Fm-3m NiSi2(110)/C2/c MgGeO3(110) interface / ML-r²SCAN+rVV10 / minimum interfacial distance 1.75 angstrom